These calculated values have been blurred a little, so none is exact

[approximate DFT-HSE06] monoclinic ZrO2 [P21/c], Ti on Zr's site next to Y on Zr's site: binding energy of the complex (neutral pair from neutral constituents, positive if bound) = 0.75 eV
[approximate DFT-HSE06] diamond cubic Si, complex of a substitutional S impurity and a substitutional Bi impurity: (1+/0) donor level above the valence band = 0.78 eV
[approximate DFT-HSE06] wurtzite AlN [P6₃mc], complex of Li on the Al site and Ge on the Al site: binding energy of the complex (Ge_Al¹⁺ + Li_Al⁰ -> (Ge_Al–Li_Al)¹⁺, positive if bound) = 0.38 eV
[approximate DFT-HSE06] β-Si₃N₄, complex of P on the Si site and B on the Si site (remark: some electrons of B_Si–P_Si(-4) may be the host's own; B_Si–P_Si(-4) may not be converged): (2-/4-) transition level above the valence band = 5.51 eV
[approximate DFT-r2SCAN] hexagonal La₂O₃, Mo diffusing interstitially, 6+ charge state: E_mig within the (0 0 1) plane = 1.34 eV
[approximate DFT-HSE06] 4H-SiC, complex of F in an interstitial position and Cl on the C site: (1+/0) donor level above the valence band = 2.64 eV
[approximate DFT-r2SCAN] ordered ferroelectric HfZrO₄, Fe diffusing interstitially, 3+ charge state, unpaired electrons: 1 (remark: If the spin changes on the way, to 3 unpaired electrons, the barrier in r2SCAN in the smaller cell could be as low as 2.37 eV; If the spin changes on the way, to 5 unpaired electrons, the barrier in r2SCAN could be as low as 2.23 eV; If the spin changes on the way, to 5 unpaired electrons, the barrier in HSE06 could be as low as 2.06 eV): E_mig along [1 0 0] = 2.74 eV
[approximate DFT-HSE06] corundum (Al₂O₃), complex of Y on the Al site and Ti on the Al site: binding energy of the complex (Ti_Al¹⁺ + Y_Al¹⁺ -> (Ti_Al–Y_Al)²⁺, positive if bound) = 0.34 eV